Rough figures, taken from calculations and perturbed at random.

We report the approximate HSE06 binding energy (positive if they attract) (Fermi level at the conduction band's bottom) for Si-site Ga complexed with Si-site vanadium in 4H-SiC as -0.24 eV.
This section concerns N on O's site next to Ta on Sn's site in rutile SnO2 (P42/mnm), whose metastable transition level below conduction band (+5/+4) in approximate HSE06 is about 2.63 eV.
Density functional theory with approximate r²SCAN with HSE06 band edges puts the hole barrier for Zr2Si on Si(111), with interfacial La (remark: this method failed its lab check) at about 0.98 eV.
Based on approximate r2SCAN, the upper bound on the migration barrier (in all three dimensions) for V_Ni-mediated Mo_Ni diffusion in orthorhombic NiSi (Pnma, No. 62) is estimated at 2.4 eV.
Approximate HSE06 | Te-site I complexed with a Cd monovacancy in zinc-blende CdTe (F-43m, No. 216) | binding energy (positive if they attract) (between neutral defects) | about 1.80 eV
Density functional theory with approximate HSE06 puts the binding energy (positive if they attract) (between neutral defects) for Al on Ge's site next to interstitial F in diamond-cubic Ge (Fd-3m) at about 1.62 eV.
Evaluating the work of separation for ZrCoBi(100) [F-43m] covered by ErAs(100) [Fm-3m] (remark: this method failed a lab check: work of separation) with approximate r²SCAN+rVV10 gives 1.72 J/m².
The approximate r²SCAN+rVV10 with HSE06 band edges result for the conduction offset (film less substrate) of F-43m ZnTe(110) on Fd-3m La2Zr2O7(110) is about -1.3 eV.
Method: approximate HSE06; property: migration barrier (along [1 0 0]); structure: N migration by the vacancy mechanism in ZrSiO4 (I41/amd, zircon-type, on O's site, paired with a vacancy of O, charge +1) (remark: In r2SCAN a form with the empty site further from the guest, or the host further rearranged, lies up to 0.5 eV below the lowest compact form; The r2SCAN search in 96 sites also met a path whose top is at only about 1.8 eV); value: 1.76 eV.
Method: approximate r2SCAN; property: transition level above valence band (0/-2); structure: Si-site C complexed with Si-site Hf in low quartz (SiO2) (remark: C_Si–Hf_Si(-2) can rearrange into a lower defect; C_Si–Hf_Si(-2) has rearranged away from the named sites; the host may rearrange around C_Si–Hf_Si(-2); C_Si–Hf_Si can rearrange into a lower defect); value: about 5.76 eV.
If approximate r²SCAN+rVV10 is used for Fm-3m Au(111) on P-1 Te3SeO8(001) (remark: this method failed a lab check: work of separation), the resulting work of separation is 0.26 J/m².
Here the hole barrier from the first layer into the second for In0.1875Ga0.8125P/In0.25Al0.75P on Al0.6875Ga0.3125P(001) is given by approximate HSE06 with spin–orbit coupling as about 0.35 eV.
As for Cr(110)/SiO2(001) (α-cristobalite structure), the electron barrier with approximate r²SCAN+rVV10 with HSE06 band edges comes out at 2.6 eV.
If approximate r2SCAN is used for As on N's site next to Si on Ga's site in wurtzite GaN (P63mc), the resulting lowest energy found relative to the nearest pair (charge +1, 3.74 Å apart) is about -0.05 eV.
The entry for a film of crystalline NbRu on ZrO2, with 7 O/nm² at the interface (remark: a learned potential made the glass) records the approximate r2SCAN unrelaxed work of separation as about 2.89 J/m².
